Estimates, from a fitted model

# ML-estimated volume per atom V₀ [Å³]; ML-estimated bulk modulus [GPa]; ML-estimated fusion temperature [K]; ML-estimated heat conductivity [W/(cm K)]; ML-estimated characteristic Debye temperature [K]
ZrCl4O12: 14.85 21.8 480 0.0207 260
CrO2F6: 13.44 11.5 268 0.0133 220
HfK2I6: 41.1 12.1 942 0.0055 110
ScP2H4NO7: 10.65 39.2 827 0.0174 450
SnCa6As4Br6: 28.3 33.3 1183 0.0103 230
TcCsS4: 29.2 13.8 896 0.0139 150
In0.43Ga0.57As: 24.8 66 1224 0.091 280
ErCsF4: 18.44 42.0 1200 0.0170 240
Sr3P6H20C6O22 [P-1, no. 2]: 10.40 30.2 720 0.0160 360
As0.98S0.02: 22.6 36.1 813 0.058 250
Hg0.6Ta0.4SiAs: 20.5 74 1145 0.063 240
Re3Ba5ClO15 [P63cm, no. 185]: 16.95 53 1485 0.0151 250
Zr3MnCsO3P3 [P21/c, no. 14]: 18.63 73 1765 0.0208 320
AgH8C5N2Cl2: 11.41 12.4 442 0.0157 230
Sn6Be6Mn3As11P3: 19.35 67 1060 0.0398 290